Estimated by a model fitted to DFT

Compound; Space group; Case; Method; Remark; Result
wurtzite GaN; -; Cr–H complex (Cr_i–H_i); ML-HSE06; -; binding energy (neutral defects, positive = bound) 1.88 eV
zinc-blende GaAs; F-43m; Be on Ga's site next to W on Ga's site; ML-estimated HSE06; -; binding energy (Fermi level at the valence band maximum, positive = bound) 0.66 eV
bixbyite In2O3; -; Mo–vacancy complex (Mo_In–V_O); ML-predicted HSE06; shallow levels aren't counted; (+4/+3) thermodynamic transition level above the valence band edge 1.62 eV
zincite (ZnO); -; Al–Se complex (Al_Zn–Se_O); estimated HSE06; -; binding energy (neutral defects, positive = bound) -0.19 eV
Si2N2O; Cmc21; Sn migration by the interstitial mechanism, orthorhombic, charge +4; surrogate r²SCAN; -; migration barrier 1.54 eV
AlAs; F-43m; Si migration by the interstitial mechanism, zinc-blende, charge 0; ML-predicted r²SCAN; -; migration barrier 0.98 eV
diamond-cubic Ge; -; Te–Cr complex (Te_Ge–Cr_i); ML-estimated HSE06; -; binding energy (Te_Ge[+2] + Cr_i[0] -> (Te_Ge-Cr_i)[+2], positive = bound) 0.35 eV
alpha-Al2O3; -; Cl–Lu complex (Cl_O–Lu_Al); ML-estimated HSE06; shallow levels aren't counted; (+1/−1) thermodynamic transition level above the valence band edge 7.74 eV
zinc-blende InP; F-43m; interstitial Au (Au_i) diffusion, q = +1; estimated HSE06; -; migration barrier 0.64 eV
HfZrO4; Pc; La–Na complex (La_Zr–Na_Hf), ordered alloy phase; ML-predicted HSE06; -; binding energy (La_Zr[0] + Na_Hf[+1] -> (La_Zr-Na_Hf)[+1], positive = bound) 0.82 eV
rutile GeO2; P4_2/mnm; vacancy-mediated C diffusion on the O sublattice, q = +2; ML-estimated HSE06; -; migration barrier 2.62 eV
4H-SiC; P63mc; B on Si's site next to N on Si's site; ML-HSE06; -; binding energy (B_Si[−1] + N_Si[−1] -> (B_Si-N_Si)[−2], positive = bound) -0.19 eV
monoclinic HfO2; P2_1/c; Be–Fe complex (Be_Hf–Fe_i); surrogate HSE06; -; binding energy (neutral defects, positive = bound) 5.9 eV
GaP; F-43m; K migration by the vacancy mechanism, zinc-blende, on Ga's site, paired with a vacancy of Ga, charge -5; surrogate r²SCAN; -; migration barrier 2.29 eV
monoclinic ZrO2; P21/c; Cd on Zr's site next to Sr on Zr's site; ML-predicted HSE06; -; binding energy (neutral defects, positive = bound) 1.04 eV
wurtzite AlN; P6_3mc; Ge–Sn complex (Ge_Al–Sn_Al); ML-predicted HSE06; -; binding energy (neutral defects, positive = bound) 1.58 eV
InGaZnO4; P2/m; Ge–Sn complex (Ge_In–Sn_Zn), ordered alloy phase; ML-HSE06; shallow levels aren't counted; (+3/+2) thermodynamic transition level above the valence band edge 2.74 eV
rutile SnO2; P42/mnm; N on O's site next to P on O's site; estimated HSE06; -; binding energy (N_O[0] + P_O[+4] -> (N_O-P_O)[+4], positive = bound) 3.24 eV
ceria (CeO2); Fm-3m; Li on Ce's site next to Mn on Ce's site; surrogate HSE06; -; binding energy (Fermi level in the middle of the gap, positive = bound) 0.44 eV
hexagonal BN; -; Al–Nb complex (Al_B–Nb_B); ML-HSE06; -; binding energy (Al_B[0] + Nb_B[+2] -> (Al_B-Nb_B)[+2], positive = bound) 0.42 eV
zinc-blende GaSb; F-43m; Al–In complex (Al_Ga–In_Ga); ML-predicted HSE06; -; binding energy (Al_Ga[0] + In_Ga[0] -> (Al_Ga-In_Ga)[0], positive = bound) -0.01 eV
orthorhombic YF3; Pnma; interstitial N (N_i) diffusion, q = -1; surrogate HSE06; -; migration barrier 0.83 eV
hexagonal La2O3; P-3m1; Y–Na complex (Y_La–Na_i); ML-estimated HSE06; -; binding energy (Y_La[−1] + Na_i[+1] -> (Y_La-Na_i)[0], positive = bound) 0.32 eV
diamond cubic Si; Fd-3m; interstitial Co next to interstitial vanadium (V, which isn't a vacancy); ML-HSE06; -; binding energy (neutral defects, positive = bound) 0.93 eV
wurtzite BeO; -; Hf–La complex (Hf_Be–La_Be); ML-predicted HSE06; -; binding energy (Hf_Be[−2] + La_Be[−1] -> (Hf_Be-La_Be)[−3], positive = bound) 1.21 eV
2H-WSe2; -; Br–Cd complex (Br_Se–Cd_W); ML-HSE06; -; binding energy (Fermi level at the conduction band minimum, positive = bound) 1.51 eV
WC-type TaN; P-6m2; vacancy-mediated Mn diffusion on the N sublattice; ML-predicted r²SCAN; -; migration barrier 4.63 eV
zinc-blende SiGe; -; Ag–In complex (Ag_Si–In_Ge), ordered alloy phase; ML-HSE06; shallow levels aren't counted; (0/−1) thermodynamic transition level above the valence band edge 0.33 eV
rutile (TiO2); -; Fe–Sr complex (Fe_Ti–Sr_Ti); ML-HSE06; shallow levels aren't counted; (−2/−3) thermodynamic transition level above the valence band edge 1.16 eV
SiO2; P3221; Ge migration by the interstitial mechanism, α-quartz, charge -2; surrogate HSE06; -; migration barrier 0.97 eV
tetragonal SrTiO3; -; Na–Ta complex (Na_Sr–Ta_Sr); ML-predicted HSE06; shallow levels aren't counted; (+1/0) thermodynamic transition level above the valence band edge 3.14 eV
β-Si3N4; -; P–Zr complex (P_N–Zr_Si); estimated HSE06; -; binding energy (P_N[0] + Zr_Si[0] -> (P_N-Zr_Si)[0], positive = bound) -0.17 eV